Surrogate-model predictions

Fe₄N(100) covered by Ba₃SnO(110) by ML-predicted r2SCAN+rVV10 => work of separation 1.42 J/m²
ScPt₃(111) covered by Th(111) by ML-predicted r2SCAN+rVV10 => work of separation 3.84 J/m²